Estimates, from a fitted model

ML-estimated energy of formation [eV/atom]:
SrPuS3, -2.1
UAs5, -0.43
TlPaO3, -2.9
U2Sn, -0.20
Np2GeS7, -1.2
Th5Ir3, -0.8
UCu2, 0.00
Np6Os23, -0.08